Compound & Space group & Method & ρ × λ (best axis) [×10⁻¹⁶ Ω m²] \\
\hline
CaMn5 & P6/mmm & ML-r2SCAN & 15.0 \\
Mo4Nb2Ti5 & P-3, no. 147 & ML-r2SCAN & 8.7 \\
Ga3GeMn2Ru2Te2 & R-3, no. 148 & ML-r2SCAN & 33.0 \\
SrCd2Sn2 & I4/mmm & ML-r2SCAN & 19.5 \\
Ir3ZnGa2 & P3m1 & ML-r2SCAN & 13.2 \\
Be7FeIr3Mg21Sc8 & Pmm2, no. 25 & ML-r2SCAN & 19.1 \\
BaSn14Ca & P4/mmm & ML-r2SCAN & 16.3 \\
AlGe2La2Sn & Ibam, no. 72 & ML-r2SCAN & 18.0 \\
Co3RhSi4Sr2 & P-4m2, no. 115 & ML-r2SCAN & 17.2 \\
La2Li2Tl & C2/c & ML-r2SCAN & 31.4 \\
CPtTi3 & Cmcm, no. 63 & ML-r2SCAN & 12.6 \\
Ba2AsSb & Amm2 & ML-r2SCAN+rVV10 & 181 \\
La3S4Y & Cmmm, no. 65 & ML-r2SCAN & 12.5 \\
GeNiZr4 & I422, no. 97 & ML-r2SCAN & 12.5 \\
C5Mo3Zr2 & Cmcm, no. 63 & ML-r2SCAN & 19.2 \\
Ba2IrO6Zr & P21/c, no. 14 & ML-r2SCAN & 37.0 \\